Surrogate-model predictions

ML-predicted r²SCAN run on rutile titanium dioxide, vacancy-mediated I diffusion on the O sublattice, singly positive finished: migration barrier = 2.66 eV
ML-estimated HSE06 run on α-quartz silica, Hᵢ diffusion, singly positive finished: migration barrier = 0.42 eV
ML-estimated HSE06 run on ferroelectric orthorhombic hafnium oxide, complex formed by a Ti dopant on a Hf site and a B dopant on a Hf site finished: association energy ((B_{Hf}–Ti_{Hf})[2-] formed from B_{Hf}[-] + Ti_{Hf}[-], positive means attraction) = 0.12 eV
ML-predicted r²SCAN run on CdTe (cadmium telluride), vacancy-mediated Ta diffusion on the Cd sublattice, singly positive finished: migration barrier = 1.54 eV
ML-estimated r²SCAN run on C (space group Fd-3m), Ag migration by the interstitial mechanism, diamond-cubic, charge +1 finished: migration barrier = 2.5 eV
ML-HSE06 run on zinc-blende SiGe, complex formed by a Mn interstitial and a P dopant on a Si site, ordered mixed crystal (remark: shallow levels aren't counted) finished: (+/0) donor level below the conduction band = 0.26 eV
ML-r²SCAN run on Y2O3 (space group Ia-3), N migration by the interstitial mechanism, bixbyite, charge -1 finished: migration barrier = 1.51 eV
estimated HSE06 run on α-Al2O3 (space group R-3c), vacancy of Al next to a vacancy of Al finished: association energy ((v_{Al}–v_{Al})[5-] formed from v_{Al}[3-] + v_{Al}[2-], positive means attraction) = -1.08 eV